# Machine-learning estimates for real and hypothetical materials (not simulated directly)

ML-r2SCAN+rVV10 run on two-layer TaMn2S3 (remark: this method failed a lab check) finished: separation energy per unit area = 0.343 J/m2
ML-r2SCAN+rVV10 run on two-layer AlSiTe3 (remark: this method failed a lab check) finished: separation energy per unit area = 0.246 J/m2
ML-r2SCAN+rVV10 run on bilayer ZrTeS4 (remark: this method failed a lab check) finished: separation energy per unit area = 0.254 J/m2
ML-r2SCAN+rVV10 run on bilayer CaPSe3 (remark: this method failed a lab check) finished: separation energy per unit area = 0.215 J/m2
ML-r2SCAN+rVV10 run on bilayer CoSe3 (remark: this method failed a lab check) finished: separation energy per unit area = 0.583 J/m2
ML-r2SCAN+rVV10 run on two-layer SbBr3 (remark: this method failed a lab check) finished: separation energy per unit area = 0.188 J/m2
ML-r2SCAN+rVV10 run on bilayer Pt3Se2 (remark: this method failed a lab check) finished: separation energy per unit area = 0.565 J/m2
ML-r2SCAN+rVV10 run on two-layer Mn2SbTe2 (remark: this method failed a lab check) finished: separation energy per unit area = 0.441 J/m2